# Surrogate-model predictions for real and hypothetical materials (not calculations)

We ran ML-r2SCAN meta-GGA on Sb3Al on amorphous HfO2 with 7 O/nm² between them (remark: a learned potential made the glass; this method failed a lab check) and found that its effective work function (EWF) is 4.32 eV.
When amorphous Si37Te56Se7 is calculated with ML-r2SCAN+rVV10 (remark: a learned potential made the glass), the formation energy per atom is -0.01 eV/atom.